Calculated results with some random noise added

We ran approximate HSE06 on the Cl-vacancy pair (Cl_{O}–V_{O}) in alpha-Al₂O₃ [R-3c] and found that its ε(2+/3+) − Ev is 3.73 eV.
When the F-Zr pair (F_{O}–Zr_{Hf}) in monoclinic HfO₂ [P2₁/c] is calculated with approximate HSE06, the binding energy for n-type limit, EF = Ec (energy released on pairing) is 0.18 eV.
When the Mg-S pair (Mg_{Si}–S_{O}) in low quartz (SiO₂) is calculated with approximate HSE06, the acceptor ionization energy (1-/0) is 3.97 eV.
When Ca on Zr's site next to N on O's site in monoclinic ZrO2 [P21/c] is calculated with approximate HSE06, the ε(1+/2+) − Ev is 1.79 eV.
We ran approximate HSE06 on the N–vacancy pair (N_{Si}–V_{Si}) in diamond cubic Si [Fd-3m] and found that its binding energy for p-type limit, EF = Ev (energy released on pairing) is 1.54 eV.
When the Mg-vacancy pair (Mg_{Ga}–V_{Ga}) in wurtzite GaN is calculated with approximate HSE06 (remark: Mg_Ga–v_Ga(-4) may not be converged; Mg_Ga–v_Ga can rearrange into a lower defect), the binding energy for Mg_{Ga}′ + V_{Ga}′′′ ⇌ (Mg_{Ga}–V_{Ga})′′′′ (energy released on pairing) is -1.55 eV.
We ran approximate HSE06 on the O-O pair (Oᵢ–Oᵢ) in bixbyite In₂O₃ [Ia-3] and found that its binding energy for Oᵢ• + Oᵢ• ⇌ (Oᵢ–Oᵢ)•• (energy released on pairing) is 0.11 eV.